Approximate values from a learned model for possibly hypothetical materials

Calculations on CaMnF$_4$ [#140] with ML-r²SCAN+U yield a F$_{vib}$ including zero-point energy at 600 K of -95 meV atom⁻¹.
With ML-r²SCAN, we obtain for BaAu$_3$GaS$_4$ [#52] a F$_{vib}$ including zero-point energy at 600 K of -190 meV atom⁻¹.
With ML-r²SCAN, we obtain for La2InMo2RhO12 [Cmcm] a F$_{vib}$ including zero-point energy at 600 K of -57 meV atom⁻¹.
Calculations on V$_2$OCl$_4$ [#131] with ML-r²SCAN+U yield a F$_{vib}$ including zero-point energy at 600 K of -110 meV atom⁻¹.
Calculations on Ba$_9$Zn$_8$C$_{48}$ [#187] with ML-r²SCAN yield a F$_{vib}$ including zero-point energy at 600 K of 20 meV atom⁻¹.
Calculations on CIr$_3$O$_8$ [#71] with ML-r²SCAN yield a F$_{vib}$ including zero-point energy at 600 K of 3 meV atom⁻¹.
Calculations on Cs$_3$Ru$_2$Cl$_9$ [#194] with ML-r²SCAN+rVV10 yield a F$_{vib}$ including zero-point energy at 600 K of -179 meV atom⁻¹.
With ML-r²SCAN, we obtain for NaLaGeO$_4$ [#62] a F$_{vib}$ including zero-point energy at 600 K of -70 meV atom⁻¹.
With ML-r²SCAN, we obtain for TiCuGe [#62] a F$_{vib}$ including zero-point energy at 600 K of -132 meV atom⁻¹.
With ML-r²SCAN+rVV10, we obtain for Rb$_3$BiTe$_3$ [#198] a F$_{vib}$ including zero-point energy at 600 K of -292 meV atom⁻¹.
With ML-r²SCAN+U, we obtain for Ca$_2$CrTaO$_6$ [#12] a F$_{vib}$ including zero-point energy at 600 K of -44 meV atom⁻¹.
With ML-r²SCAN+rVV10, we obtain for Na$_8$HfSb$_4$ [#227] a F$_{vib}$ including zero-point energy at 600 K of -206 meV atom⁻¹.
With ML-r²SCAN+rVV10, we obtain for Ba$_2$AlSbTe$_5$ [#36] a F$_{vib}$ including zero-point energy at 600 K of -239 meV atom⁻¹.
With ML-r²SCAN, we obtain for Ca$_4$P$_6$N$_{12}$S [#47] a F$_{vib}$ including zero-point energy at 600 K of 12 meV atom⁻¹.
Calculations on Y$_8$Sb$_3$H$_8$NO$_8$ [#14] with ML-r²SCAN+rVV10 yield a F$_{vib}$ including zero-point energy at 600 K of -9 meV atom⁻¹.
Calculations on Ni$_4$BiPb$_2$Se$_6$O$_{27}$ [#87] with ML-r²SCAN+U yield a F$_{vib}$ including zero-point energy at 600 K of -57 meV atom⁻¹.
Calculations on La$_2$EuPo$_4$ [#15] with ML-r²SCAN yield a F$_{vib}$ including zero-point energy at 600 K of -276 meV atom⁻¹.
With ML-r²SCAN, we obtain for Ti4TaB6 [Cmmm] a F$_{vib}$ including zero-point energy at 600 K of 5 meV atom⁻¹.
Calculations on Ca$_2$Co$_6$P$_5$ [#139] with ML-r²SCAN yield a F$_{vib}$ including zero-point energy at 600 K of -84 meV atom⁻¹.
Calculations on CaMgTi$_2$C$_6$O$_{18}$ [#160] with ML-r²SCAN yield a F$_{vib}$ including zero-point energy at 600 K of 19 meV atom⁻¹.
With ML-r²SCAN, we obtain for double perovskite Ca$_2$ZnWO$_6$ a F$_{vib}$ including zero-point energy at 600 K of -57 meV atom⁻¹.
Calculations on Cd$_6$Te$_3$Se$_2$S [#6] with ML-r²SCAN yield a F$_{vib}$ including zero-point energy at 600 K of -229 meV atom⁻¹.
Calculations on Rb$_2$ZrBr$_6$ [#12] with ML-r²SCAN+U+rVV10 yield a F$_{vib}$ including zero-point energy at 600 K of -262 meV atom⁻¹.
Calculations on Na$_2$SrOsO$_6$ [#14] with ML-r²SCAN yield a F$_{vib}$ including zero-point energy at 600 K of -73 meV atom⁻¹.
Calculations on Sc$_2$Cu$_5$PdO$_{10}$ [#15] with ML-r²SCAN yield a F$_{vib}$ including zero-point energy at 600 K of -47 meV atom⁻¹.
With ML-r²SCAN+U, we obtain for Ba2CoTaO6 [Fm-3m] a F$_{vib}$ including zero-point energy at 600 K of -61 meV atom⁻¹.
Calculations on SnPtPS2 [P63/m] with ML-r²SCAN yield a F$_{vib}$ including zero-point energy at 600 K of -136 meV atom⁻¹.
With ML-r²SCAN+rVV10, we obtain for Am4OAu6 [P63mc] a F$_{vib}$ including zero-point energy at 600 K of -260 meV atom⁻¹.
With ML-r²SCAN, we obtain for La$_2$Hf$_4$InCu$_6$Pd$_2$ [#127] a F$_{vib}$ including zero-point energy at 600 K of -198 meV atom⁻¹.
Calculations on NaGdPdO$_3$ [#12] with ML-r²SCAN yield a F$_{vib}$ including zero-point energy at 600 K of -85 meV atom⁻¹.
Calculations on Ba$_2$InSbSe$_5$ [#36] with ML-r²SCAN+rVV10 yield a F$_{vib}$ including zero-point energy at 600 K of -224 meV atom⁻¹.
Calculations on Si$_{33}$Sn$_2$Hg$_2$Sb$_3$As$_{13}$ [#1] with ML-r²SCAN+rVV10 yield a F$_{vib}$ including zero-point energy at 600 K of -107 meV atom⁻¹.